Please note that all values here are machine-learned estimates of the indicated method's results, not actual calculations or measurements. Some random noise has been added.

Modelling an interstitial Li atom added to a cluster of one C substituted next to a vacancy in silicon with surrogate HSE06, one finds that the trapping energy (energy released when the neutral cluster binds one more neutral interstitial) is about 2.6 eV.
What does surrogate HSE06 give for the interstitial trapping energy (energy before capture minus energy after, neutral charge states throughout) of a vacancy decorated with three As on adjacent substitutional sites in germanium with Ta at an interstitial site attached? 2.4 eV.
Q: What is the surrogate r2SCAN+rVV10 interfacial work of separation (both surfaces relaxed, impurity retained by the one that binds it more strongly) for the interface between Au(111) and Co2Si-type Ni2Si(210) containing F at 3.2 atoms per nm² (remark: this method has passed no lab check, and failed one on pairs that react)? A: 1.7 J/m2.
We report the surrogate r2SCAN solute segregation energy (energy with the dopant at its preferred interface site less that with it in the semiconductor) for WSi2 (MoSi2 type) on SiGe(001) with the Ag_i defect at the interface (remark: an idealized interface) as -2.28 eV.
The surrogate r2SCAN+rVV10 data give the relaxed film-substrate work of separation for the interface between Ir(001) and Ta2O5(110) (B-type pentoxide structure) containing 0.80 ML of H (remark: this method failed a lab check: a work of adhesion's change between two substrates) as about 1.04 J/m².
Estimated bulk-to-interface segregation energy for the Zn-on-Ge substitution where LaGe (relaxed from COD 7222537) meets Ge(110) (remark: an idealized interface) (surrogate r2SCAN): -1.0 eV.
The surrogate HSE06 prediction for the neutral-pair binding energy of the 1NN complex of B at an interstitial site with one S atom in place of a host Si atom in SiGe, ordered as zinc blende (the real alloy is random) is 2.8 eV.
If surrogate HSE06 is used for Ag at an interstitial site and substitutional Bi on the O site in adjacent positions in the wurtzite ZnO lattice, the resulting complex binding energy (sum of the two neutral formation energies minus that of the neutral pair) is 1.8 eV.
For reference, the surrogate r2SCAN+rVV10 work of separation after relaxation for the interface between Fe(110) and TiN(001) (rock salt structure) containing O at an areal density of 3.7 nm^-2 (remark: this method has passed no lab check, and failed one on pairs that react) is about 1.5 J/m2.
Question: For an extra H atom between lattice sites located at the SiGe(110)/Nb boundary (remark: an idealized interface), what is the segregation energy per atom (most stable interface position minus a position inside the semiconductor) in surrogate r2SCAN? Answer: about -1.7 eV.
Evaluating the work of separation (relaxed separated slabs minus the joined interface, per unit area, with the impurity on its preferred side) for an overlayer of Nb(110) on Ta2B(101) (CuAl2 structure) with an amount of Zr equivalent to 0.25 ML at the buried interface (remark: not checked against measurements) with surrogate r2SCAN gives about 2.89 J/m2.
[surrogate HSE06] The interstitial detachment energy (cost of moving the added interstitial far from the cluster, all species neutral) for the F_i defect held at a complex of one vacancy and two Bi on adjoining lattice sites in Ge (Fd-3m) is 1.8 eV.
Entry for the 1NN complex of a single Sc atom replacing Si with Na on the Ge sublattice in SiGe, ordered as zinc blende (the real alloy is random): surrogate HSE06 defect binding energy (pair and separate parts all uncharged, positive means bound) = about 2.7 eV.
Estimated pair stabilization energy (energy saved by combining two neutral defects into a neutral complex) for a pair of adjacent defects in Si (Fd-3m) comprising Co substituting for Si and an extra W atom between lattice sites (surrogate HSE06): 2.0 eV.
System: a defect pair in SiGe with the Mg_Ge substitutional defect next to the Sn_Si substitutional defect; functional: surrogate HSE06; defect binding energy (pair and separate parts all uncharged, positive means bound): about 0.4 eV.
Result for one O atom in an interstitial position bound to the dopant-decorated vacancy SeV in Si (remark: all defects neutral), surrogate HSE06 level, incremental interstitial binding energy: 2.34 eV.
The predicted relaxed separation energy per unit area for Au(001) on MoO2(010) (tugarinovite structure) with 1.9e14 Cl atoms per square centimetre where the two meet (remark: not checked against measurements), using surrogate r2SCAN, is 0.1 J/m².
